Estimated by a model fitted to DFT

With surrogate HSE06, we obtain for Nb on Hf's site next to Se on O's site in HfO2 (space group Pca21) (remark: shallow levels aren't counted) a transition level for +7/+5 relative to the VBM of 0.42 eV.

Calculations on Cl on O's site next to interstitial O in α-Al2O3 with estimated HSE06 (remark: shallow levels aren't counted) yield an energy of the +2/+1 transition above the valence band top of 0.76 eV.

With estimated HSE06, we obtain for the Ge_Si-Li_i complex in 4H-SiC (space group P63mc) (remark: shallow levels aren't counted) a transition level above valence band (+1/-1) of 3.13 eV.